All results below come from a machine-learned surrogate that estimates what the named method would give; none is a calculation or measurement. Some random noise has been added.

System: substitutional aluminum at an interface site in the Mo$_{3}$Ge (A15)/Ge (110) stack (remark: an idealized interface); functional: ML-predicted DFT (r2SCAN); dopant segregation energy (positive if the dopant prefers the semiconductor interior to every interface site): -0.4 eV.
For the bulk-to-interface transfer energy (dopant energy at the best interface site minus that in the semiconductor) for the Al_Si substitutional defect at the interface that Si (110) forms with V$_{3}$Sn (remark: an idealized interface), the ML-predicted DFT (r2SCAN) value is -1.41 eV.
Turning to an interface between PdGa and Si (111) containing an interstitial boron atom (remark: an idealized interface), the ML-predicted DFT (r2SCAN) segregation energy (energy change on moving the dopant from inside the semiconductor to its most stable interface site) amounts to -2.8 eV.
For aluminum substituting for Si at the plane of contact between W$_{5}$Si$_{3}$ and Si (111) (remark: an idealized interface), the ML-predicted DFT (r2SCAN) segregation energy per dopant atom is -1.17 eV.
If ML-predicted DFT (r2SCAN) is used for interstitial boron at the junction of Ir$_{2}$Si and SiGe (100) (remark: an idealized interface), the resulting interfacial segregation energy is -2.6 eV.
